A fitted model's guesses for known or invented materials (not simulated directly):

Be2Ge3O8 (P21/c), temperature: 300 by ML-r²SCAN → isotropic average of the lattice thermal conductivity tensor at 300 K without isotopic disorder (phonon Boltzmann equation, r2SCAN meta-GGA) 19.2 W m-1 K-1
CaZr$_{0.5}$Ge$_{0.5}$O$_3$–BaTiO$_3$ heterointerface, (001) orientation, at the in-plane lattice constant of PbHfO$_3$ by an ML model of a dielectric-dependent hybrid with spin–orbit coupling (remark: this method failed a lab check) → CBM of the second layer relative to the first layer -2.26 eV
Al$_9$Co$_{35}$Ir$_6$ (R3c) by ML-r²SCAN → heat of formation -0.18 eV per atom
La$_2$SiO$_5$($\bar{1}$01) (X1 oxyorthosilicate structure)–Ru(0001) interface by ML-r2SCAN+rVV10 (remark: this method failed a lab check) → ideal work of separation 1.25 J m⁻²
amorphous Hf72Ni28 oxide by ML-r2SCAN+rVV10 (remark: a learned potential made the glass) → formation energy -3.36 eV per atom
NiBiO4 (Cmmm), (110) surface by ML-r²SCAN → surface formation energy 0.72 J m⁻²
Pt$_3$Cu$_{20}$Ta$_6$ (Fm$\bar{3}$m) by ML-r²SCAN → heat of formation -0.10 eV per atom
K$_9$Rb$_6$Na$_3$Ca$_3$P$_8$ (Amm2) by ML-r2SCAN+rVV10 → heat of formation -0.55 eV per atom
BaBe$_{13}$ (Fm$\bar{3}$c) by ML-r²SCAN → modulus of elasticity in shear 104 GPa
WRu$_3$Ga$_2$(010) (Cmmm) by ML-RPBE → *CO adsorption energy ΔE from RPBE -1.51 eV
Sr$_2$TaIrO$_6$ (R$\bar{3}$) by ML-PBEsol+U → optical permittivity ε$_{opt}$ 6.38
platinum, dilute Al dopant by ML-r²SCAN → dissolution energy from the elemental solute -2.96 eV
Pd$_3$Sn/amorphous SiO$_2$ interface by ML-r²SCAN (remark: a learned potential made the glass; this method failed a lab check) → metal gate effective work function 4.48 eV
amorphous Si44Al40Mg16 oxide by an ML model of a learned potential → dens. 2.55 g/cm^3
Fr$_2$NaLuCl$_6$ (Fm$\bar{3}$m) by ML-HSE06 → predicted band-gap energy 6.67 eV
Nb$_3$Sb$_2$Te$_5$ (I$\bar{4}$3m), point defect Pt$_{\mathrm{Te}}$ by ML-r2SCAN with HSE06 band edges (remark: further charges may be stable) → (-1/0) acceptor level above the valence band 0.69 eV